{"compound": "Ti4Sb2N", "space_group": "I4/mmm", "system": "neutral N vacancy, N-rich", "method": "ML-r²SCAN", "defect formation enthalpy ΔH_f [eV]": 3.6}
{"compound": "monoclinic Rb2CaZrTe4", "space_group": "P2/m, monoclinic", "method": "ML-r²SCAN", "B_0 [GPa]": 28}
{"compound": "hexagonal Sr6TiMn4Fe2O17", "space_group": "P6_3/mmc, hexagonal", "method": "ML-r²SCAN", "G [GPa]": 76}
{"compound": "orthorhombic Cs2CeIn18F3", "space_group": "Imma, orthorhombic", "system": "(110) face", "method": "ML-GGA-PBEsol", "E_vac − E_F [eV]": 3.5}
{"compound": "La(001) on LiNbO3(11−20) (lithium niobate structure)", "method": "ML-r2SCAN+rVV10 with HSE06 band edges", "n-SBH [eV]": 0.5}
{"compound": "hexagonal Y6NiAs2", "space_group": "P-62m, hexagonal", "method": "ML-r²SCAN", "B_0 [GPa]": 68}
{"compound": "Ti(0001)/orthorhombic perovskite-structured NaTaO3(010) stack", "method": "ML-r2SCAN+rVV10", "remark": "this method failed a lab check", "ideal work of separation (W_sep) [J/m2]": 1.6}
{"compound": "HfAl3 contact to AlP(001)", "method": "ML-r²SCAN", "interfacial energy γ [J/m2]": 1.1}
{"compound": "AgMgGaF6", "space_group": "P-31c", "method": "ML-r2SCAN+U", "remark": "without LO-TO splitting", "top zone-centre optical mode [cm-1]": 557}
{"compound": "tetragonal MgAl2SiN4", "space_group": "I-42m, tetragonal", "system": "Sc replacing Mg, at the chemical potential limit most favorable to the defect", "method": "ML-r2SCAN with HSE06 band edges", "remark": "further charges may be stable", "formation energy (E_F = E_g/2) [eV]": 0.0}
{"compound": "amorphous Mg67Ge33 oxynitride with 39% N", "method": "ML-HSE06", "remark": "a learned potential made the glass", "predicted band gap E_g including band-tail states [eV]": 3.4}
{"compound": "P4/nmm BaZrN2(001) on F-43m BN(100), fit 2", "method": "ML-r2SCAN+rVV10 with HSE06 band edges", "valence band offset of BaZrN2 with respect to BN [eV]": 0.4}
{"compound": "amorphous Mo73B27 oxynitride with 57% N", "method": "ML-r²SCAN", "remark": "a learned potential made the glass", "ε(0)": 19}
{"compound": "Cu2MgSiS4(010) [Pmn2_1] on top of Si(111) [Fd-3m]", "method": "ML-r2SCAN+rVV10", "remark": "this method failed a lab check", "separation work [J/m2]": 1.2}
{"compound": "amorphous Hf35Se35Nb30", "method": "ML-r2SCAN+rVV10", "remark": "a learned potential made the glass", "volumetric mass density [g/cm³]": 9.7}
{"compound": "KTaO3/LaScO3, coherently strained to (001)-oriented AgSbO3", "method": "an ML model of a dielectric-dependent hybrid + spin-orbit coupling", "remark": "this method failed a lab check", "conduction band offset of LaScO3 with respect to KTaO3 [eV]": 2.7}